# A fitted model's guesses for materials that may not exist

ML-r2SCAN+U predicts that ZnYF5 (C2/c) has a longitudinal wave speed cL of 5.9 km s⁻¹.
ML-r2SCAN meta-GGA gives ScTe2 (Pa-3) a longitudinal wave speed cL of 3.7 km s⁻¹.